compound  space group  system  theory  remark  result
(101̄)-oriented K₂CaCeO₄ surface  P2/c  -  ML-RPBE  -  DFT (RPBE) adsorption energy for H* -0.21 eV
Ca₃In₂P₄  C2/c  phosphorus self-interstitial, under the most favorable growth conditions for the defect  ML-r2SCAN with HSE06 band edges  further charges may be stable  formation energy ΔE_f with the Fermi level at the center of the bandgap 1.03 eV
RuIrGe₂  Fm3̄m  -  ML-DFT-r2SCAN  -  incompressibility 224 GPa
fcc Cu  -  Mn in dilute solid solution  ML-DFT-r2SCAN  -  heat of solution ΔH_sol from the pure element 0.16 eV
Pa₄O₄(O₂)₃  C2/m  -  ML-DFT-r2SCAN  -  formation energy from the elements -3.83 eV atom⁻¹
amorphous Te51Ba49 oxide  -  -  ML-r2SCAN+rVV10  a learned potential made the glass  Young's modulus (Y) 32.0 GPa
Cu(111) deposited on Nb-ended 211 MAX-type Nb₂AlC(0001)  -  -  ML-r2SCAN+rVV10  this method failed a lab check  work of separation 4.31 J/m^2
Li₉V₃Se₈S₄  F4̄3m  -  ML-r2SCAN+rVV10  -  hole effective mass 2.11 m_0
crystalline WC/a-HfSiO₄ gate stack  -  -  ML-DFT-r2SCAN  a learned potential made the glass  work of adhesion W_ad for rigid separation 0.84 J/m^2
a-Ta₀.₈₉Sn₀.₀₆Zr₀.₀₅O₂.₄₅  -  -  ML-DFT-r2SCAN  a learned potential made the glass  total dielectric constant (electronic + ionic) 19.0
(110)-oriented FeTa₂Se₄ surface  C2/m  -  ML-r2SCAN+D4  -  surface formation energy 0.58 J/m^2
K₄MgGaAsO₇  Cm  -  ML-DFT-PBEsol  -  formation energy from the elements -1.80 eV atom⁻¹
BaMn(TaO₄)₂  R3̄  -  ML-r2SCAN+U  without LO-TO splitting  highest-frequency Γ mode without LO–TO splitting 875 1/cm
BaIrF₅  C2/c  -  ML-DFT-r2SCAN  -  effective mass of electrons 2.23 m_0
a-Ga₀.₇Nb₀.₃O₁.₈–1L-WS₂ interface  -  -  ML-r2SCAN with hybrid band edges  a learned potential made the glass; this method failed a lab check  conduction band offset (barrier for electrons) 0.48 eV
Ba₂US₆  P4₂/nmc  -  ML-DFT-r2SCAN  -  high-frequency dielectric constant ε_∞ (r2SCAN) 6.24
1L-arsenene on a Sn(100) electrode  -  -  ML-r2SCAN+rVV10 with HSE06 band edges  this method failed a lab check  φ_Bn 0.70 eV
Zn(0001) on MoO3(100) (molybdite structure)  -  -  ML-r2SCAN+rVV10 with HSE06 band edges  -  φ_Bn 0.44 eV
cubic CdTe(110) with a hexagonal YGa₂(0001) overlayer, fit 2  -  -  ML-r2SCAN+rVV10  this method failed a lab check  work of separation 1.75 J/m^2
a-Ge₀.₀₇Te₀.₅₃Se₀.₄  -  -  ML-r2SCAN with HSE06's shift  a learned potential made the glass; this method failed a lab check  predicted Tauc band gap 0.75 eV
Ba₂V₁₂Sb₂₄PbAu₁₂  Im3̄  -  ML-DFT-r2SCAN  -  formation energy from the elements -0.28 eV atom⁻¹
amorphous W₀.₈₈Sc₀.₁₂ alloy  -  -  ML-DFT-r2SCAN  a learned potential made the glass  formation energy relative to the pure elements 0.41 eV atom⁻¹
amorphous Fe46P29Zr19Co6  -  -  ML-DFT-r2SCAN  a learned potential made the glass; the modulus is about 15% above a fully relaxed glass's  Young's modulus (Y) 144 GPa
InZrSbO₆  Pnc2  magnesium substitutional on indium, under the most favorable growth conditions for the defect  ML-r2SCAN with HSE06 band edges  further charges may be stable  formation energy ΔE_f with the Fermi level at the center of the bandgap 0.77 eV
rhombohedral CdCN₂(011̄2)/tetragonal ZrO₂(101) stack  -  -  ML-r2SCAN+rVV10 with HSE06 band edges  -  band offset VBM(film) − VBM(substrate) 1.79 eV
(103)-oriented Ca₅Ti₃Pd₅Ru₂ surface  Imma  -  ML-DFT-r2SCAN  -  surface formation energy 1.19 J/m^2
CdW on amorphous Al2O3 with 7 O/nm² between them  -  -  ML-DFT-r2SCAN  a learned potential made the glass; this method failed a lab check  EWF 4.87 eV
PbTi₀.₅Sn₀.₅O₃/YGaO₃ heterojunction, strained to PbSnO₃ (001)  -  -  an ML model of a dielectric-dependent hybrid+SOC  this method failed a lab check  band offset CBM(second layer) − CBM(first layer) 1.30 eV
gold containing dissolved manganese at 650 kelvin  -  -  ML-DFT-r2SCAN  -  grain-boundary segregation free energy ΔG_seg -0.05 eV
Zn₂Pd₂₈PtAu  P2₁/c  -  ML-DFT-r2SCAN  -  predicted VBM–CBM gap 0.00 eV
Ta₄ReRu  Cmmm  -  ML-DFT-r2SCAN  -  modulus of elasticity in shear 121 GPa
trigonal SiO₂(011̄1) with a hexagonal Zn(0001) overlayer  -  -  ML-r2SCAN+rVV10  this method failed a lab check  work of separation 0.73 J/m^2